{"compound": "amorphous SiYOx (Si:Y = 82:18)", "method": "ML-r²SCAN+rVV10", "remark": "a learned potential made the glass", "energy of formation from the elements [eV/atom]": -3.11}